Surrogate-model predictions (not simulated directly).

ML-DFT-r2SCAN gives a (110)-oriented NiNdFeO4 surface (Imma) (remark: 4f levels left out) an ionization potential of 4.27 eV. ML-DFT-r2SCAN gives TaBi3O8 (R-3m) a resistivity at 300 K of 77 μΩ cm. ML-r²SCAN with HSE06 band edges predicts that S on O's site in Ba4Ra4ZnAs2O20 (C2) (in the growth that favours it most) (remark: further charges may be stable) has a formation energy with Fermi level in mid gap of 3.55 eV. ML-DFT-HSE06 predicts that amorphous Al89Y11 oxynitride with 9% N (remark: a learned potential made the glass) has an estimated gap with tail states of 4.51 eV. ML-r²SCAN+U predicts that MgCoPt2O6 (P-1) has an electron effective mass of 2.31 m_e. ML-DFT-r2SCAN predicts that the (10-1) surface of Nd2TiNbO6 (C2/c) has a surface energy of 1.26 J/m2. ML-r²SCAN+rVV10 with HSE06 band edges gives 1L-Bi2Te3 in contact with TiC(100) (remark: this method failed a lab check) an electron barrier of -0.48 eV. ML-DFT-r2SCAN gives largely disordered LaSr on amorphous HfO2 with 7 O/nm² between them (remark: a learned potential made the glass) a unrelaxed work of separation of 3.31 J/m². ML-r²SCAN+rVV10 with HSE06 band edges predicts that Bi on S's site in Bi2MgS4 (Fd-3m) (remark: further charges may be stable) has a transition level above valence band (0/-1) of 1.15 eV. ML-r²SCAN+rVV10 gives a (012)-oriented Cs8InGa7Sb16 surface (P2/m) an ionization potential of 3.46 eV. ML-r²SCAN+rVV10 on a learned potential's paths gives Zn vacancy (V(Zn)) diffusion in ZnSe (zinc selenide) (F-43m) (path: the easiest) a migration barrier of 1.18 eV. ML-DFT-r2SCAN gives Ag2Pt2Zn (Immm) a plasma frequency of 6.48 eV. ML-r²SCAN with HSE06 band edges gives ZrW2 on c-BN(110) (remark: this method failed a lab check) an electron barrier of 3.19 eV. ML-r²SCAN+rVV10 predicts that a-Ga-Ge-Te-Si (33 at.% Ge, 19 at.% Te and 10 at.% Si, balance Ga) (remark: a learned potential made the glass) has a density of 5.20 g/cm³. ML-DFT-r2SCAN predicts that Zn8Mn8O21 (C2) has a shear modulus of 58 GPa. ML-DFT-r2SCAN predicts that amorphous SiO2/HfO2 with an oxide layer of 50% Bi and 50% Sn, at 10.9×10¹⁴ cations/cm² (remark: a learned potential made the glass; this method failed a lab check; the HfO2 is largely crystalline) has a threshold shift of -0.371 V.